Machine-learning estimates, not calculations

Task: estimate the ML-predicted r2SCAN+rVV10 result for Pmmn Cu3Al(021) on P63/mmc InSe(0001) (remark: this method failed a lab check: work of separation).
Answer: work per unit area to separate the interface into two free surfaces 0.49 J/m²

Task: estimate the ML-predicted r2SCAN+rVV10 result for the cubic SrMg(100)/hexagonal Hf(0001) interface.
Answer: work per unit area to separate the interface into two free surfaces 2.13 J/m²

Q: What does ML-predicted r2SCAN+rVV10 give for P4/nmm HfSiS(001) on R-3 MnTiO3(10-14) (remark: this method failed a lab check: work of separation)?
A: The work per unit area to separate the interface into two free surfaces is 0.56 J/m².

Task: estimate the ML-predicted r2SCAN+rVV10 result for the tetragonal BiOCl(001)/orthorhombic GdGaO3(001) interface.
Answer: work per unit area to separate the interface into two free surfaces 0.56 J/m²

Q: What does ML-predicted r2SCAN+rVV10 give for the hexagonal MoN(10-10)/hexagonal LaZn5(10-10) interface?
A: The work per unit area to separate the interface into two free surfaces is 3.15 J/m².

Q: What does ML-predicted r2SCAN+rVV10 give for Sc(0001) on NbN(001) (rock salt structure) (remark: this method has passed no lab check, and failed one on pairs that react)?
A: The reversible work per unit area to separate the interface into two free surfaces is 3.19 J/m².

Q: What does ML-predicted r2SCAN+rVV10 give for the tetragonal HfSiO4(101)/orthorhombic RuSb2(110) interface?
A: The work per unit area to separate the interface into two free surfaces is 0.7 J/m².

Task: estimate the ML-predicted r2SCAN+rVV10 result for Sb(0001) on ZrSi(210) (FeB structure) (remark: this method has passed no lab check, and failed one on pairs that react).
Answer: reversible work per unit area to separate the interface into two free surfaces 1.09 J/m²